Surrogate-model predictions

1. zinc telluride (F-43m), H hopping between interstitial positions, zinc-blende, +1 charge state: surrogate r²SCAN migration barrier 0.48 eV
2. 2H-aluminum nitride, interstitial Be atom adjacent to a La-for-Al substitution: ML-predicted HSE06 pairing energy (positive = bound) for neutral pair from neutral constituents 0.41 eV
3. anatase TiO2 (I41/amd), C on O's site next to interstitial N: ML-HSE06 (remark: shallow levels aren't counted) (+8/+7) thermodynamic transition level below the conduction band edge 2.39 eV
4. monoclinic hafnia (P2_1/c), La-for-Hf substitution adjacent to an I-for-O substitution: ML-HSE06 pairing energy (positive = bound) for Fermi level in the middle of the gap 0.78 eV
5. hafnium silicate (I4_1/amd), Ar hopping between interstitial positions, zircon-type, neutral: ML-estimated r²SCAN migration barrier 0.18 eV
6. periclase (magnesium oxide), magnesium divacancy: ML-estimated HSE06 pairing energy (positive = bound) for (v(Mg)–v(Mg))[+1] formed from v(Mg)[0] + v(Mg)[+1] 1.45 eV
7. alpha-Al2O3 (R-3c), N on O's site next to Se on O's site: surrogate HSE06 pairing energy (positive = bound) for (N(O)–Se(O))[0] formed from N(O)[0] + Se(O)[0] 0.45 eV
8. A-lanthana, Sc-for-La substitution adjacent to a Cd-for-La substitution: ML-predicted HSE06 (remark: shallow levels aren't counted) (+1/0) thermodynamic transition level above the valence band edge 0.75 eV